Machine-learning estimates, not calculations

{"compound": "Fd-3m HfMo2(111) on R-3m RbTbS2(10-14)", "method": "estimated r2SCAN+rVV10", "remark": "this method failed a lab check: work of separation", "work per unit area to separate the interface into two free surfaces [J/m^2]": 1.79}
{"compound": "P-3m1 CaI2(0001) on F-43m InSb(111)A", "method": "estimated r2SCAN+rVV10", "work per unit area to separate the interface into two free surfaces [J/m^2]": 0.2}